Output of a DFT surrogate for materials that may not exist

Within ML-HSE06 + spin-orbit coupling, InxGa1−xP (x = 0.3125)/AlAs1−xPx (x = 0.5) on a (110) In0.375Al0.625As0.375P0.625 substrate (remark: this method failed a lab check) is found to have a VBM of In0.3125Ga0.6875P relative to AlAs0.5P0.5 of 0.30 eV.